This document contains no calculations or measurements, only machine-learned estimates of what each named method would give. Some random noise has been added.

The value we adopt for the ML-predicted r2SCAN interfacial segregation energy of an interface between amorphous Ca0.8Ge0.2O1.2 and SiGe(001) containing As on the Si sublattice (remark: an idealized interface; a learned potential made the glass) is -0.5 eV.
Within ML-predicted r2SCAN, the segregation energy per atom (most stable interface position minus a position inside the semiconductor) for the Zr_i defect located at the Ge(110)/TiSi2 boundary (remark: an idealized interface) comes to -3.13 eV.
The entry for a single As atom replacing F and the Bi_F substitutional defect in adjacent positions in the CaF2 lattice records the ML-predicted HSE06 neutral complex binding energy as about 3.1 eV.
Modelling one Bi atom in place of a host Si atom at an interface site in the ScPt3/Si(111) stack (remark: an idealized interface) with ML-predicted r2SCAN, one finds that the segregation energy per dopant atom is about -1.0 eV.
The energy of segregation (dopant at the optimal interface site minus dopant in the semiconductor) obtained with ML-predicted r2SCAN for a substitutional B atom at the Ge(110) face beneath a layer of Co (hcp) (remark: an idealized interface) is -1.3 eV.
In this work, the interstitial-to-cluster binding energy for an extra Ti atom between lattice sites bound to a vacant site bordered by one As in substitutional positions in Ge (remark: all defects neutral) at the ML-predicted HSE06 level is 3.3 eV.
In the case of one Li atom in an interstitial position at the Gd5Si3/Si(111) interface (remark: an idealized interface), the interface segregation energy from ML-predicted r2SCAN is -0.2 eV.
The ML-predicted HSE06 number for the defect binding energy (pair and separate parts all uncharged, positive means bound) of the Ta_i defect in the first coordination shell of P at a site normally held by Te in CdTe is 2.3 eV.
Method: ML-predicted r2SCAN; property: solute segregation energy (energy with the dopant at its preferred interface site less that with it in the semiconductor); structure: As substituting for Si at an interface site in the HfSi (FeB type)/SiGe(001) stack (remark: an idealized interface); value: about -0.64 eV.
System: the 1NN complex of S on a host lattice site with Ni at an interstitial site in germanium; functional: ML-predicted HSE06; binding energy (drop in energy from two distant neutral defects to one neutral pair): about 0.8 eV.
Q: What is the ML-predicted r2SCAN+rVV10 relaxed film-substrate work of separation for the Tl(0001)/sinoite-type Si2N2O(110) junction incorporating a sheet density of 3.0e14 O atoms per cm² (remark: this method failed its lab check)? A: about 2.27 J/m².
Estimated interstitial-to-cluster binding energy for a single Co interstitial held at the vacancy-centred In2V cluster in Si (remark: all defects neutral) (ML-predicted HSE06): about 1.69 eV.
The ML-predicted r2SCAN value of the best-site segregation energy (interface minus semiconductor interior) for an interstitial Fe atom placed at the amorphous Zr0.6Tm0.4O1.54N0.17-on-Si(001) interface (remark: an idealized interface; a learned potential made the glass) is about -2.0 eV.
The predicted binding energy (cost of moving the two defects far apart, all species neutral) for N substituting for O and interstitial Nb in adjacent positions in the MgO lattice, using ML-predicted HSE06, is about 5.38 eV.
If you need the pair binding strength (energy by which the neutral pair lies below its separate neutral constituents) for a single Cu atom replacing Mo and the Ta_Mo substitutional defect in adjacent positions in the monolayer MoSe2 lattice, ML-predicted HSE06 gives 1.0 eV.
ML-predicted r2SCAN | Ag(001)/Ti-ended 211 MAX-type Ti2SC(0001) with S at a dose of 9.4e14 cm^-2 between film and substrate (remark: not checked against measurements) | work of separation after relaxation | 0.87 J/m²
Entry for the nearest-neighbour pair of Be at a site normally held by Ga and C at a site normally held by Ga in zinc-blende GaAs: ML-predicted HSE06 binding energy (separated minus paired, all defects neutral) = 1.3 eV.
